Properties predicted by machine learning (not calculations)

We ran ML-RPBE on a (001)-oriented Hf₂TaP₃ surface (P2₁/m) and found that its E_ads(O) from RPBE is -1.3 eV.

When a (010)-oriented ordered HfSi₀.₅Ge₀.₅Ag surface (Amm2) is calculated with an ML model of the study of adsorption in HSE06 (starting from r²SCAN's structures), the adsorption energy E_ads of H at the HSE06 level is -0.5 eV.

When a (112̄0)-oriented AlBePTe surface (R3m) is calculated with ML-RPBE, the E_ads(N) from RPBE is 0.7 eV.

When a (101)-oriented Ge₃ZrN₂ surface (Pm) is calculated with an ML model of the study of adsorption in HSE06 (starting from r²SCAN's structures), the HSE06 adsorption energy of CO is -0.8 eV.

When a (001)-oriented Li₂LaBa surface (Pmma) is calculated with ML-RPBE, the E_ads(H) from RPBE is -0.6 eV.

When a (100)-oriented Os₃Ti₄O₁₄ surface (Cmmm) is calculated with an ML model of the study of adsorption in HSE06+D4 (starting from r²SCAN's structures), the O adsorption energy (HSE06+D4) is 2.9 eV.

When a (001)-oriented ZnZrN surface (P4/nmm) is calculated with ML-RPBE, the E_ads(H) from RPBE is -0.1 eV.

We ran an ML model of the study of adsorption in HSE06+D4 (starting from r²SCAN's structures) on the (20-1) surface of La3Zr5Ti4N8 (C2/m) and found that its N adsorption energy (HSE06+D4) is -2.7 eV.

We ran an ML model of the study of adsorption in HSE06 (starting from r²SCAN's structures) on a (131̄)-oriented Au₁₂Ag₄Al₆Hf surface (C2) and found that its adsorption energy E_ads of S at the HSE06 level is -1.6 eV.

We ran ML-RPBE on a (111)-oriented Ca₃Gd surface (Pm3̄m) and found that its E_ads(N) from RPBE is -2.0 eV.

When the (001) surface of GeAl4 (R-3m) is calculated with ML-RPBE, the E_ads(O) from RPBE is -0.2 eV.

When the (101) surface of Ti2Ga2In (P42/mnm) is calculated with ML-BEEF-vdW, on RPBE's structures, the BEEF-vdW adsorption energy of OOH is 2.3 eV.

We ran an ML model of the study of adsorption in HSE06 (starting from r²SCAN's structures) on a (100)-oriented SnCdTl₂O₄ surface (I4̄2m) and found that its adsorption energy E_ads of H at the HSE06 level is -0.1 eV.

We ran ML-RPBE on the (110) surface of Sr2Ge2Si (I4122) and found that its E_ads(N) from RPBE is -0.2 eV.

We ran ML-DFT (r2SCAN) on the (010) surface of Rb2NiHgO4 (Amm2) and found that its NH₃ adsorption energy using the regularized-restored SCAN (r²SCAN) functional is -0.8 eV.

When a (001)-oriented Cu₄SiGa surface (P2₁) is calculated with an ML model of the study of adsorption in HSE06+D4 (starting from r²SCAN's structures), the energy of adsorption of CH₃ from the D4-corrected HSE06 hybrid functional is 0.6 eV.

When the (100) surface of YS (Fm-3m) is calculated with ML-RPBE, the E_ads(H) from RPBE is 0.2 eV.

We ran ML-RPBE on a (114)-oriented GaNaTe₂ surface (I4̄2d) and found that its E_ads(N) from RPBE is 1.9 eV.

When a (110)-oriented In₂Co₂Si₃ surface (P4/nmm) is calculated with ML-RPBE, the E_ads(H) from RPBE is -0.2 eV.

When the (0001) surface of RhInSb2 (R-3m) is calculated with ML-RPBE, the OOH adsorption energy (RPBE) is 3.6 eV.

When a (111)-oriented Ga₃Nb₃B surface (Fd3̄m) is calculated with ML-DFT (r2SCAN), the ΔE_Cl* (r2SCAN) is -2.3 eV.

When a (031)-oriented Mo₄ThGe₂ surface (Pnnm) is calculated with ML-RPBE, the E_ads(N) from RPBE is -1.7 eV.

We ran ML-DFT (r2SCAN) on the (0001) surface of W2Mn3Si (R-3m) and found that its ΔE_F* (r2SCAN) is -1.4 eV.

We ran ML-DFT (r2SCAN) on a (110)-oriented Sn₂GaLa₈ surface (C2/m) and found that its ΔE_H* (r2SCAN) is -1.0 eV.